Estimates for ideal, clean interfaces

crystal; functional; remark; work per unit area to separate the interface into two free surfaces [J/m²]
orthorhombic Zn2SnO4(101) [spinel (111)]/trigonal SnS2(0001); ML-estimated r2SCAN+rVV10; -; 0.46
Pnnm NiSb2(010) on Pm-3m CoAl(100); ML-estimated r2SCAN+rVV10; -; 3.59
cubic GeTe(111)/tetragonal CaCrO4(100); ML-estimated r2SCAN+rVV10; -; 0.37
P42/mnm MgF2(110) on R-3m BaSiF6(11-20); ML-estimated r2SCAN+rVV10; -; 0.39
Pmn21 Cu2MgSiSe4(010) on P63/mmc LiNbO2(0001); ML-estimated r2SCAN+rVV10; -; 0.52
TiSi2(010) (Cmcm)/SnSe(100) (Pnma); ML-estimated r2SCAN+rVV10; this method failed a lab check: work of separation; 1.45
P-4m2 InGaAs2(001) [zincblende (100)] on R-3m CuAlO2(01-12); ML-estimated r2SCAN+rVV10; -; 0.78
monoclinic CuAl(001)/cubic BaMoO3(100); ML-estimated r2SCAN+rVV10; -; 2.68